Approximate values: calculated results with some random noise added.

In the case of the selenium dopant replacing germanium at site 5 of atomic plane 3 (coordinated by 2 Ge and 2 Si) at the interface between Si0.5Ge0.5 and amorphous Ti0.50(Si,Ge)0.50, wide sample 7, the change in electron Schottky barrier height from approximate HSE06+SOC is about -0.34 eV.
Question: For the Se_Si defect at film site 13 of Si/a-Ti0.50Si0.50 interface sample 8 (coordination environment: 6 Ti, 1 Si), what is the change in electron Schottky barrier height in approximate r²SCAN (VASP, relaxed)? Answer: about 0.1 eV.
For reference, the approximate r²SCAN (VASP, relaxed) change in electron Schottky barrier height for substitutional Se on Si site 1 of plane 1, with 4 Si nearest neighbors, in sample 2 of an amorphous Ti0.33Si0.67 contact to Si is about -0.4 eV.
The approximate r²SCAN (VASP, relaxed) prediction for the change in electron Schottky barrier height of Ga for Si in plane 3 (site 1, with 4 Si as neighbours) at a contact of amorphous Ti0.50Si0.50 on Si, sample 1 is 0.35 eV.
Our approximate r²SCAN (VASP, relaxed) estimate of the change in electron Schottky barrier height for interstitial Se in the amorphous film of an a-Hf0.50Si0.50/Si contact (site 3, 2 Hf and 5 Si neighbors, sample 4) is 0.00 eV.
Within approximate r²SCAN (VASP, relaxed, spin orbit: False), the change in electron Schottky barrier height for Sb in a void of the film (site 1, with 3 Ti and 5 Si as neighbours) at a contact of amorphous Ti0.50Si0.50 on Si, sample 11 comes to -0.02 eV.
